Surrogate-model predictions

According to ML-r2SCAN+rVV10, orthorhombic Sr2GeSe4(010) covered by cubic ZrMo2(110) (remark: this method failed a lab check: work of separation) has a work of separation per unit area of 1.99 J/m².
At the ML-r2SCAN+rVV10 level, rhombohedral CuCrO2(1-102) covered by tetragonal SnO(001) shows a work of separation per unit area of 0.52 J/m².
According to ML-r2SCAN+rVV10, Fm-3m La(110) on Fm-3m ScSe(100) has a work of separation per unit area of 1.25 J/m².
At the ML-r2SCAN+rVV10 level, I4/mmm WSi2(110) on I41/a CaZnF4(001) (remark: this method failed a lab check: work of separation) shows a work of separation per unit area of 0.84 J/m².